A fitted model's guesses for known or invented materials (not calculations).

formula & space group & system & theory & remark & result \\
\hline
hollandite-type BaO12Ti6 & I4/m & - & ML-r2SCAN+U & - & estimated band gap 0.38 eV \\
BaPb4Se5(100) surface & I4/m & - & ML-r2SCAN+rVV10 & - & specific surface energy 0.40 J/m^2 \\
In2O6Zn3(201) surface & P1 & from the bulk band edges & ML-r²SCAN & - & VBM depth below vacuum 6.20 eV \\
a-Ge7Sn4Te89 & - & - & ML-r2SCAN+rVV10 & a learned potential made the glass & formation energy E_f 0.09 eV atom⁻¹ \\